Output of a DFT surrogate for real and hypothetical materials (not simulated directly)

[ML-r²SCAN] Ba2AuV5 (Amm2): interband ε2 at 0.75 eV = 33.9
[ML-r²SCAN] ZrNi6In (P4/mmm): interband ε2 at 0.75 eV = 38.5
[ML-r²SCAN] Cu3LaNi8 (R3m): interband ε2 at 0.75 eV = 65
[ML-r²SCAN] La3Cu2In3 (P-62m): interband ε2 at 0.75 eV = 47.4
[ML-r²SCAN] MgZrRuIr (F-43m): interband ε2 at 0.75 eV = 27.4
[ML-r²SCAN] Pt2B (Pnma): interband ε2 at 0.75 eV = 25.6
[ML-r²SCAN] La8In3Ir2O10 (P2/m): interband ε2 at 0.75 eV = 3.27
[ML-r²SCAN] Pd4Au4Sb (I4/mmm): interband ε2 at 0.75 eV = 52
[ML-r²SCAN] Sc5MoS4 (I4/m): interband ε2 at 0.75 eV = 23.1
[ML-r²SCAN] Sn6Au5Te (Immm): interband ε2 at 0.75 eV = 73
[ML-r²SCAN] Au6Ge2Te (C2/m): interband ε2 at 0.75 eV = 69
[ML-r²SCAN] CaPdIr4 (R3): interband ε2 at 0.75 eV = 83
[ML-r²SCAN] LaY3Mg2 (P4/mmm): interband ε2 at 0.75 eV = 41.2
[ML-r²SCAN] TmRh2B6 (P6/mmm): interband ε2 at 0.75 eV = 26.6
[ML-r²SCAN] Mg2PdCu3 (P4mm): interband ε2 at 0.75 eV = 40.2
[ML-r²SCAN] PtZr2Pd (P4mm): interband ε2 at 0.75 eV = 40.5
[ML-r²SCAN] La4Ni2Ge5 (C2/m): interband ε2 at 0.75 eV = 31.4
[ML-r²SCAN] ZrTa3Mn2 (Fmm2): interband ε2 at 0.75 eV = 65
[ML-r²SCAN] CdZrSnS4 (Imma): interband ε2 at 0.75 eV = 1.77
[ML-r²SCAN] LaZnFeCoSi11 (I-4m2): interband ε2 at 0.75 eV = 39.3
[ML-r²SCAN] NiRu2Ga3 (Cmmm): interband ε2 at 0.75 eV = 21.7
[ML-r²SCAN] Cu2Au5Si (Cmcm): interband ε2 at 0.75 eV = 74
[ML-r²SCAN] BaMn2HfAu (I4mm): interband ε2 at 0.75 eV = 32.7
[ML-r²SCAN] Sc3Pt2Zn (P4/mmm): interband ε2 at 0.75 eV = 36.9
[ML-r²SCAN] Pd4AuAl (C2/m): interband ε2 at 0.75 eV = 36.7
[ML-r²SCAN] Y2ZnIn3 (Fmmm): interband ε2 at 0.75 eV = 21.3
[ML-r²SCAN] Si3Au4Al (I4/mmm): interband ε2 at 0.75 eV = 63
[ML-r²SCAN] Y2MgGaIn4 (Cm): interband ε2 at 0.75 eV = 48.5
[ML-r²SCAN] Ba2In27Sb2S36 (Cmcm): interband ε2 at 0.75 eV = 3.23
[ML-r²SCAN+rVV10] LaCd2Sb2 (P-3m1): interband ε2 at 0.75 eV = 7.3
[ML-r²SCAN] PdTi5Te10 (Cm): interband ε2 at 0.75 eV = 28.6
[ML-r²SCAN] ZrMn2GaFe3Co (F-43m): interband ε2 at 0.75 eV = 47.0